# Neural-network predictions for known or invented materials

When the (2-1-13) surface of SnPTe3 (space group R-3) is calculated with ML-r2SCAN, the surface energy γ is 0.13 J m⁻².
We ran ML-r²SCAN+rVV10 on a (100) slab of Y6Te2C6Se (space group C2/m) and found that its surface energy γ is 0.75 J m⁻².